# A fitted model's guesses for possibly hypothetical materials

When C$_{13}$H$_{13}$NO$_{6}$ (P$\bar{1}$) is calculated with ML-r2SCAN+rVV10 shifted to the HSE06 gap, the Abbe number V$_{d}$ is 13.8.
We ran ML-r2SCAN+U shifted to the HSE06 gap on Co$_{3}$F$_{6}$O$_{6}$Sc$_{4}$ (R3) and found that its Abbe number V$_{d}$ is 42.8.
We ran ML-r2SCAN+rVV10 shifted to the HSE06 gap on Be4OS3 (Pmm2) and found that its Abbe number V$_{d}$ is 35.3.
When Br$_{6}$CsTl$_{5}$ (C2/m) is calculated with ML-r2SCAN+rVV10 shifted to the HSE06 gap, the Abbe number V$_{d}$ is 13.9.
When In3OF7 (Cc) is calculated with ML-r2SCAN+U shifted to the HSE06 gap, the Abbe number V$_{d}$ is 43.2.
We ran ML-r2SCAN shifted to the HSE06 gap with spin–orbit coupling on O$_{8}$Ti$_{3}$Zn$_{2}$ (C2/m) and found that its Abbe number V$_{d}$ is 20.3.
We ran ML-r2SCAN with independent particles and HSE06's gap on AlO$_{2}$ (C2/m) and found that its Abbe number V$_{d}$ is 74.
When B$_{9}$HgSe$_{9}$Tl$_{2}$ (P$\bar{1}$) is calculated with ML-r2SCAN shifted to the HSE06 gap, the Abbe number V$_{d}$ is 9.9.